{"formula": "trigonal BaYb(OH)₂Cl₂", "sg": "P3m1", "xc": "ML-r2SCAN", "cohesive energy with SOC [eV atom⁻¹]": 4.44}